Estimates, from a fitted model

# ML-estimated electronic permittivity; ML-estimated room-temperature thermal conductivity [W/(cm K)]
Sr₂ZnP₂, 7.8 0.021
orthorhombic CsSF₅ (Pnma, no. 62), 2.0 0.008
LiSnPO₅, 2.9 0.043
TlTeCl7, 3.6 0.0073
Sc₀.₈Bi₀.₂PO₄, 3.2 0.029
Zn₀.₁Cd₀.₉As₂, 11 0.017
K₆Eu₂BiBr₃Cl₁₂, 2.9 0.0071
Na₄SiTe₄, 5.0 0.0074
Ho₂O₄Zn, 3.7 0.047
monoclinic boron selenide (P2₁/c, no. 14), 5.6 0.08
In3P2Br4N5, 4.3 0.026
Si₃(HoO₃)₄, 3.2 0.040
S₂Te, 9 0.018
BaCu2GeTe4, 10 0.010
scandium bromide, 3.8 0.017
cubic MgCl (F4̄3m, no. 216), 4.1 0.30
ZrV2CdO8, 4.5 0.028
In2.085Te0.3S2.7, 6.2 0.012
arsenic trifluoride, 2.3 0.013
monoclinic SrBr₂O₆ (C2/c, no. 15), 3.0 0.016
Ba₂₁Zn₄Bi₁₈, 11 0.0070
Cs2Zn3Te4, 5.7 0.0076
In0.7B0.3P, 10 0.08
Cd₀.₉₅Zn₀.₀₅O, 5.2 0.053